Estimates from a network trained on simulations for materials that may not exist (not calculations):

crystal & symmetry & system & functional & remark & result \\
\hline
triclinic CuMn$_{5}$O$_{12}$ & #1 & - & ML-r2SCAN+U+rVV10 and HSE06 & - & ion-clamped dielectric constant 6.34 \\
Sc2O2S & P63/mmc & at 300 K & ML-r2SCAN & - & monoisotopic lattice thermal conductivity 15.6 W/mK \\
Cd0.0625Mg0.9375Se/AlAs on GaSb(001) & - & - & ML-HSE06 + spin-orbit coupling & this method failed a lab check & conduction-band edge of AlAs above that of Cd$_{0.0625}$Mg$_{0.9375}$Se -0.28 eV \\
BiOCl(001) (P4/nmm)/Rb$_{2}$S(111) (Fm-3m) stack & - & - & ML-r2SCAN+rVV10 & this method failed a lab check & separation work 0.20 J/m^2 \\